# Surrogate-model predictions (not first-principles results)

When SiO2/HfO2 (amorphous, dipole layer: Tm oxide) is calculated with ML-r²SCAN (remark: a learned potential made the glass; this method failed a lab check; the HfO2 is largely crystalline), the threshold shift is -0.244 V. When the a-SiO2/a-HfO2 heterostructure with a ternary oxide interlayer of 50 cation% Ba and 50 cation% Ti is calculated with ML-r²SCAN (remark: a learned potential made the glass; this method failed a lab check; the HfO2 is largely crystalline), the threshold shift is -0.776 V. We ran ML-r²SCAN on amorphous SiO2/HfO2 with an oxide layer of 75% Sn and 25% Gd (remark: a learned potential made the glass; this method failed a lab check; the HfO2 is largely crystalline) and found that its threshold shift is -0.120 V. We ran ML-r²SCAN on amorphous SiO2/HfO2 with an oxide layer of 50% Al and 50% Hg (remark: a learned potential made the glass; this method failed a lab check; the HfO2 is largely crystalline) and found that its threshold shift is -0.457 V. When the a-SiO2/a-HfO2 heterostructure with a ternary oxide interlayer of 50 cation% Ce and 50 cation% Ga is calculated with ML-r²SCAN (remark: a learned potential made the glass; this method failed a lab check; the HfO2 is largely crystalline), the threshold shift is -0.279 V. When the a-SiO2/a-HfO2 heterostructure with a ternary oxide interlayer of 50 cation% Dy and 50 cation% Te is calculated with ML-r²SCAN (remark: a learned potential made the glass; this method failed a lab check; the HfO2 is largely crystalline), the threshold shift is -0.483 V. We ran ML-r²SCAN on a-SiO2/a-HfO2 (Gd oxide layer, 3.6×10¹⁴ cations cm⁻²) (remark: a learned potential made the glass; this method failed a lab check; the HfO2 is largely crystalline) and found that its threshold shift is -0.446 V. When the a-SiO2/a-HfO2 heterostructure with a ternary oxide interlayer of 50 cation% B and 50 cation% Be is calculated with ML-r²SCAN (remark: a learned potential made the glass; this method failed a lab check; the HfO2 is largely crystalline), the threshold shift is 0.005 V. When the a-SiO2/a-HfO2 heterostructure with a ternary oxide interlayer of 50 cation% In and 50 cation% Pr is calculated with ML-r²SCAN (remark: a learned potential made the glass; this method failed a lab check; the HfO2 is largely crystalline), the threshold shift is -0.409 V. When amorphous SiO2/HfO2 with an oxide layer of 75% Nd and 25% Dy is calculated with ML-r²SCAN (remark: a learned potential made the glass; this method failed a lab check; the HfO2 is largely crystalline), the threshold shift is -0.538 V. When the a-SiO2/a-HfO2 heterostructure with a ternary oxide interlayer of 75 cation% B and 25 cation% Ga is calculated with ML-r²SCAN (remark: a learned potential made the glass; this method failed a lab check; the HfO2 is largely crystalline), the threshold shift is -0.067 V. We ran ML-r²SCAN on the a-SiO2/a-HfO2 heterostructure with a ternary oxide interlayer of 50 cation% Ce and 50 cation% Sr (remark: a learned potential made the glass; this method failed a lab check; the HfO2 is largely crystalline) and found that its threshold shift is -0.732 V.